{"compound": "Co1 Se2 Sr1", "space_group": "Cmcm", "method": "ML-r2SCAN meta-GGA", "m_h* [m_0]": 1.50}